Estimates, from a fitted model

# ML-estimated C_33 [GPa]; ML-estimated total thermal conductivity [W/(m K)]; ML-estimated bulk modulus B [GPa]
Cr-Ti compound CrTi2 210 18 133
Tb-W-Co compound TbW2Co10 340 11 204
Mn-Sn compound Mn3.57Sn0.43 170 5.3 96
Sr(HO)2 36 8 31.8
YbCo2Se2B 150 3.3 95
ErPd2B2As 230 11 158
BaAs 61 1.4 35.8
aluminium(II) oxide 230 23 127
RbLiSeO4 51 1.4 25.7
FSi2 78 11 44.1
potassium hexabromotitanate(IV) 28 0.61 14.8
zirconium silicide (Zr3Si) 200 6.6 115
barium antimonide (Ba5Sb3) 47 0.8 29.5
TaSeXeF11 29 0.9 11.8
Ni0.982Mn0.018O2H2 62 7.3 55
Al5AsC3 270 9 142